# Predictions of a model fitted to DFT for possibly hypothetical materials (not calculations)

Zr₃Cu₆Sn₅ (Immm); ML-r2SCAN meta-GGA; real dielectric function ε_1(633 nm): 5.4
YPaOs (P4/nmm); ML-r2SCAN meta-GGA; real dielectric function ε_1(633 nm): 4.5
Na₂Zr₁₅Mn₃Al₆In₁₈ (Cmmm); ML-r2SCAN meta-GGA; real dielectric function ε_1(633 nm): 3.8
TiPd₂Pt₂ (I4/mmm); ML-r2SCAN meta-GGA; real dielectric function ε_1(633 nm): -1.4
Sr3FeO (Pm-3m); ML-r2SCAN+rVV10; real dielectric function ε_1(633 nm): 2.3
V25Co7Pd5Rh14 (Pmm2); ML-r2SCAN meta-GGA; real dielectric function ε_1(633 nm): 0.5
Tm₂NiSi₃ (P6/mmm); ML-r2SCAN meta-GGA; real dielectric function ε_1(633 nm): 6.7
Hf₆Cr₂S (C2/m); ML-r2SCAN meta-GGA; real dielectric function ε_1(633 nm): 2.7
ScZrC (Pmmn); ML-r2SCAN meta-GGA; real dielectric function ε_1(633 nm): -0.4
TaRhFe₆ (I4/mmm); ML-r2SCAN meta-GGA; real dielectric function ε_1(633 nm): 0.6
CdYZn₃ (Cm); ML-r2SCAN meta-GGA; real dielectric function ε_1(633 nm): -6.3
Pb8N3Ir4S (R-3m); ML-r2SCAN meta-GGA; real dielectric function ε_1(633 nm): 7.2
Sn₃Rh₁₂Te (P4/mmm); ML-r2SCAN meta-GGA; real dielectric function ε_1(633 nm): -7.8
AgNiS₂ (R3̄m); ML-r2SCAN meta-GGA; real dielectric function ε_1(633 nm): 4.6
Y₃Mg₃Nb₂Zn₂InPd (Pmm2); ML-r2SCAN meta-GGA; real dielectric function ε_1(633 nm): -4.8
La₂IrPd₃Ge₄ (P4̄m2); ML-r2SCAN meta-GGA; real dielectric function ε_1(633 nm): -3.3